Neural-network predictions for materials that may not exist

ML-r2SCAN predicts that amorphous Zn17Ge13Se70 (remark: a learned potential made the glass) has a static k value of 9.7.

ML-r²SCAN+rVV10 predicts that W (110) on a Sr-terminated SrHfO3 (101) substrate (remark: this method failed a lab check) has a work of separation of 1.23 J/m^2.

ML-r2SCAN gives Al3Fe2LuNb18Pt3 (P4/nmm) a K0 of 172 GPa.

ML-r2SCAN gives AlMg2NbO6 (P21/c) an orientation-averaged linear expansion coefficient α(300 K) of 8.5 ppm/°C.

ML-r²SCAN+rVV10 with HSE06 band edges gives Pm-3m ScAl3(100) on Pnma YCuS2(100), fit 2 (remark: this method failed a lab check) an n-type Schottky barrier height of 0.64 eV.

ML-r²SCAN+U gives RaErFe4O7 (P1) an elastic shear modulus of 36.3 GPa.

ML-HSE06 predicts that an O interstitial (O_i) in Bi2O6S (Cccm) (remark: further charges may be stable) has a (0/+) thermodynamic transition level above the valence band edge of 0.59 eV.

ML-PBEsol predicts that TiFe6Si6 (P6/mmm) has a resistivity ρ at 300 K of 99 uOhm cm.

ML-r²SCAN+rVV10 with HSE06 band edges predicts that C incorporated on the S sublattice (CS) in GeS2 (Fdd2) (remark: further charges may be stable) has a (−/0) thermodynamic transition level above the valence band edge of 2.03 eV.

ML-r²SCANh predicts that BaO16Ta6 (Cm) has a static dielectric constant of 45.2.

ML-r²SCAN+rVV10 predicts that the (103) surface of Ca4Bi2O (I4/mmm) (from the bulk band edges) has an ionization energy of 2.55 eV.

ML-r²SCAN+rVV10 predicts that the hexagonal MoC (11-20)/orthorhombic Ag2BaSnSe4 (010) interface (remark: this method failed a lab check) has a work of separation of 1.73 J/m^2.